Calculated results with some random noise added

Crystal	Space group	System	Functional	Remark	Result
Y2O3	-	0 state of the interstitial Pd atom, bixbyite	approximate r2SCAN	-	rate-limiting migration barrier (in all three dimensions) 0.53 eV
zinc-blende ZnS	-	+1 state of N(S) diffusing via V(S)	approximate r2SCAN	-	diffusion barrier (in all three dimensions) 2.05 eV
monoclinic HfO2	P21/c	single F atom replacing O adjacent to In substituting for Hf	approximate HSE06	-	fixed-charge binding energy for F_O(+1) + In_Hf(-1) → F_O–In_Hf(0) 0.75 eV
monoclinic ZrO2	-	V_Zr defect and a vacancy left by a missing O atom on neighbouring sites	approximate HSE06	v_Zr can rearrange into a lower defect	binding energy (positive if they attract) (v_O(+2) + v_Zr(-4) → v_O–v_Zr(-2)) 3.34 eV
Ge-I	-	Al-on-Ge substitution paired with one In atom in place of a host Ge atom at nearest-neighbour distance	approximate HSE06	-	stabilization energy of the pair in Al_Ge(-1) + In_Ge(-1) → Al_Ge–In_Ge(-2) -0.61 eV
CoSi2	Fm-3m	Ge migration by the vacancy mechanism, fluorite-type, on Si's site, paired with a vacancy of Si	approximate r2SCAN	-	migration enthalpy (in all three dimensions) 1.55 eV
silicon	-	nearest-neighbor pair of an oxygen atom at an interstitial site and arsenic on the silicon site	approximate HSE06	-	Fermi-level-dependent binding energy at mid-gap 0.19 eV
α-Al2O3	-	C_Al-La_Al complex	approximate HSE06	-	neutral complex dissociation energy 1.08 eV